Estimated by a model fitted to DFT

ML-predicted r2SCAN+rVV10 predicts that a film of CrB-type NiB(010) on hexagonal La$_{10}$Si$_8$O$_3$(10-10) has a work of separation of 2.21 J/m².